Formula  Functional  Remark  Estimated band gap energy by the Tauc method [eV]
glassy B$_{0.41}$Al$_{0.39}$Si$_{0.12}$Mg$_{0.08}$O$_{0.052}$N$_{0.979}$  ML-r2SCAN with HSE06's shift  a learned potential made the glass; this method failed a lab check  4.3
glassy Ti$_{28}$Sb$_{16}$Te$_{39}$S$_{17}$  ML-r2SCAN with HSE06's shift  a learned potential made the glass; this method failed a lab check  1.2
glassy Si$_{0.81}$Al$_{0.12}$Ge$_{0.07}$O$_{1.459}$N$_{0.32}$  ML-r2SCAN with HSE06's shift  a learned potential made the glass; this method failed a lab check  5.3
glassy 62SnO$_2$·38HfO$_2$  ML-r2SCAN with HSE06's shift  a learned potential made the glass; this method failed a lab check  3.2
glassy 22.4La$_2$O$_3$-43.4MgO-25HfO$_2$-9.2Ta$_2$O$_5$ (mol%)  ML-r2SCAN with HSE06's shift  a learned potential made the glass; this method failed a lab check  5.2
glassy 71.4HfO$_2$-18.7ZrO$_2$-5.5Ta$_2$O$_5$-4.4La$_2$O$_3$ (mol%)  ML-r2SCAN with HSE06's shift  a learned potential made the glass; this method failed a lab check  5.1
glassy Ge$_{19}$Si$_{15}$Sb$_4$Te$_{62}$  ML-r2SCAN with HSE06's shift  a learned potential made the glass; this method failed a lab check  0.7
glassy 45In$_2$O$_3$-44Nb$_2$O$_5$-11Bi$_2$O$_3$ (mol%)  ML-r2SCAN with HSE06's shift  a learned potential made the glass; this method failed a lab check  3.9